Neural-network predictions for known or invented materials (not simulated directly)

Sm8Si4TeSe3O16 in P1 | ML-DFT-r2SCAN | rigidity modulus 52 GPa
ScInGa2S6 in P31 | ML-DFT-r2SCAN | rigidity modulus 19.4 GPa
Co₃Cr₂Zn₄Zr₅ in Immm, No. 71 | ML-DFT-r2SCAN | rigidity modulus 55 GPa
InLiS₃Zn in R3m, No. 160 | ML-r2SCAN+rVV10 | rigidity modulus 27.0 GPa
AlFe₇RhZr₇ in P6̄, No. 174 | ML-DFT-r2SCAN | rigidity modulus 51 GPa
Be₂Hf₂InS₅ in P4/mbm, No. 127 | ML-DFT-r2SCAN | rigidity modulus 39.4 GPa
C₂HoTa in R3̄m, No. 166 | ML-DFT-r2SCAN | rigidity modulus 176 GPa
Na₂Se₂SnTe₂Zn in Fmm2, No. 42 | ML-r2SCAN+rVV10 | rigidity modulus 10.5 GPa